Task: estimate the ML-r2SCAN meta-GGA result for Rb$_{3}$AsO$_{3}$S [R3c, No. 161].
Answer: ΔH$_{f}$ -1.66 eV/atom

Q: What does ML-r2SCAN meta-GGA give for Zn$_{4}$Ni$_{4}$Sb$_{4}$Ir$_{3}$Pd$_{2}$ [Pm, No. 6]?
A: The ΔH$_{f}$ is -0.24 eV/atom.

Task: estimate the ML-r2SCAN meta-GGA result for Ca$_{6}$Al$_{2}$Rh [Fm$\bar{3}$m, No. 225].
Answer: ΔH$_{f}$ -0.24 eV/atom

Task: estimate the ML-r2SCAN meta-GGA result for TiMn$_{5}$Sb [P4/mmm, No. 123].
Answer: ΔH$_{f}$ -0.09 eV/atom